A fitted model's guesses for real and hypothetical materials:

| compound | symmetry | system | method | remark | ionization energy [eV] |
|---|---|---|---|---|---|
| orthorhombic CdBe2Se3 (100) surface | No. 44 | - | ML-r2SCAN+rVV10 | - | 6.15 |
| rhombohedral GeSiAs (01-15) surface | No. 166 | - | ML-r2SCAN+rVV10 | - | 5.05 |
| tetragonal Ga2GeS (110) surface | No. 122 | - | ML-DFT-r2SCAN | - | 5.20 |
| triclinic YPTeS3 (1-10) surface | No. 2 | - | ML-DFT-r2SCAN | - | 6.01 |
| cubic CaMo2O4 (111) surface | No. 227 | - | ML-r2SCAN+U+rVV10 | - | 2.78 |
| rhombohedral NaNbN2 (10-14) surface | No. 166 | - | ML-DFT-r2SCAN | - | 4.16 |
| trigonal bismuth tetrathiophosphate (BiPS4) | No. 157 | (10-10) facet | ML-DFT-r2SCAN | - | 6.16 |
| triclinic LiNiSbO4 (010) surface | No. 1 | - | ML-DFT-r2SCAN | - | 5.86 |
| Ho3CoO6 | R-3 | (21-34) surface | ML-DFT-r2SCAN | 4f levels left out | 3.98 |
| tetragonal rubidium monosilicide (RbSi) | No. 142 | (001) facet | ML-DFT-r2SCAN | - | 2.14 |
| trigonal Y4Ta3SbO16 (11-20) surface | No. 156 | - | ML-DFT-r2SCAN | - | 6.07 |
| monoclinic YMnSiO5 (100) surface | No. 15 | - | ML-DFT-r2SCAN | - | 5.96 |
| rhombohedral tellurium disulfide (TeS2) | No. 166 | (0001) facet | ML-r2SCAN+D4 | - | 6.21 |
| hexagonal CePuO4 (10-10) surface | No. 186 | - | ML-r2SCAN+rVV10 | - | 5.30 |
| orthorhombic Al3GeSbAs2 (010) surface | No. 44 | - | ML-r2SCAN+rVV10 | - | 5.16 |
| triclinic (NO)(BiF6) | No. 2 | (102) facet | ML-r2SCAN+rVV10 | - | 9.42 |
| Fr2Sc4O7 | P21/c | (100) surface | ML-DFT-r2SCAN | - | 3.01 |
| orthorhombic Dy2TiO5 (210) surface | No. 62 | - | ML-DFT-r2SCAN | 4f levels left out | 6.42 |
| trigonal NaTa3O2N4 (0001) surface | No. 164 | - | ML-r2SCAN+rVV10 | - | 3.81 |
| KCdAlTe3 | C2/c | (22-1) surface | ML-DFT-r2SCAN | - | 5.08 |
| tetragonal CuCd2InS4 (101) surface | No. 121 | - | ML-DFT-r2SCAN | - | 5.40 |
| trigonal AcTc2O8I (0001) surface | No. 164 | - | ML-r2SCAN+U+rVV10 | - | 7.30 |
| monoclinic In3S4Cl (100) surface | No. 11 | - | ML-DFT-r2SCAN | - | 7.01 |
| La3AgGeS7 | P1 | (010) surface | ML-DFT-r2SCAN | - | 5.59 |
| orthorhombic In3PS3 (010) surface | No. 31 | - | ML-r2SCAN+rVV10 | - | 6.23 |
| monoclinic Cr2VSe4 (100) surface | No. 12 | - | ML-DFT-r2SCAN | - | 4.75 |
| orthorhombic CaLa2Se4 (001) surface | No. 62 | - | ML-DFT-r2SCAN | - | 5.85 |
| ZnIn2SiN4 | I-42m | (102) surface | ML-r2SCAN+rVV10 | - | 5.27 |
| rhombohedral barium fluosilicate (BaSiF6) | No. 166 | (11-20) facet | ML-r2SCAN+rVV10 | - | 9.17 |
| Zn2YO3Cl | P-421m | (001) surface | ML-r2SCAN+rVV10 | - | 7.35 |
| monoclinic YWN3 (110) surface | No. 15 | - | ML-r2SCAN+rVV10 | - | 5.39 |
| orthorhombic CsCuZrSe3 (010) surface | No. 63 | - | ML-DFT-r2SCAN | - | 1.58 |